Estimated by a model fitted to DFT

Crystal & Functional & Remark & Result \\
\hline
Pnma Ni2Si(100) on Pm-3m FeNi3(110) & ML-predicted r2SCAN+rVV10 & - & work per unit area to separate the interface into two free surfaces 4.68 J/m² \\
Fe₃C(010) (Pnma) deposited on TbHg(111) (Pm3̄m) & ML-predicted r2SCAN+rVV10 & - & work per unit area to separate the interface into two free surfaces 3.2 J/m² \\
Ta₄N₅(100) (I4/m) deposited on PtSi(011) (Pnma) & ML-predicted r2SCAN+rVV10 & - & work per unit area to separate the interface into two free surfaces 2.12 J/m² \\
PtSn(101̄0) (P6₃/mmc) deposited on AlInN₂(010) (Pmc2₁) [wurtzite (10-10)] & ML-predicted r2SCAN+rVV10 & this method failed a lab check: work of separation & work per unit area to separate the interface into two free surfaces 2.08 J/m² \\
PbF₄(001) (I4/mmm) deposited on C(110) (Fd3̄m) & ML-predicted r2SCAN+rVV10 & - & work per unit area to separate the interface into two free surfaces 2.08 J/m² \\
ThTe(100) (Pm3̄m) deposited on Pd₂₀Te₇(011̄2) (R3̄) & ML-predicted r2SCAN+rVV10 & - & work per unit area to separate the interface into two free surfaces 4.17 J/m² \\
V(100) (Im3̄m) deposited on Ni₃P(100) (I4̄) & ML-predicted r2SCAN+rVV10 & - & work per unit area to separate the interface into two free surfaces 5.08 J/m² \\
PrH₂(111) (Fm3̄m) deposited on TlInSe₂(100) (I4/mcm) & ML-predicted r2SCAN+rVV10 & this method failed a lab check: work of separation & work per unit area to separate the interface into two free surfaces 0.98 J/m² \\
F-43m GaN(110) on P213 RuSi(100) & ML-predicted r2SCAN+rVV10 & - & work per unit area to separate the interface into two free surfaces 2.03 J/m² \\
P63/mmc Re(0001) on P4/mmm TiAl(001) & ML-predicted r2SCAN+rVV10 & - & work per unit area to separate the interface into two free surfaces 5.48 J/m² \\
interface between Nb(110) and Y₂O₃(110) & ML-predicted r2SCAN+rVV10 & this method failed a lab check: a work of adhesion's change between two substrates & reversible work per unit area to separate the interface into two free surfaces 1.67 J/m² \\
LiAlGe(110) (F4̄3m) deposited on Si₂CN₄(100) (Aea2) & ML-predicted r2SCAN+rVV10 & - & work per unit area to separate the interface into two free surfaces 1.31 J/m² \\